Estimated by a model fitted to DFT

alpha-Al2O3 (space group R-3c), complex of a Ti atom occupying an Al site and an extra, interstitial Mn atom by ML-predicted HSE06 (remark: shallow levels aren't counted) → position of the +5/+4 level above the VBM 0.23 eV